(011) C30H34N8O8 surface in P-1 / ML-r2SCAN / γ_surf 0.08 J/m2
(100) ZnBe3Se4 surface in P-43m, from the bulk band edges / ML-r2SCAN / ionization potential (IP) 5.77 eV
Ta2MnO7 in C2/c / ML-r2SCAN+rVV10 / estimated electronic band gap 1.71 eV
TiGeTe bilayer / ML-r2SCAN+rVV10 (remark: this method failed a lab check) / ideal work of separation 0.462 J/m2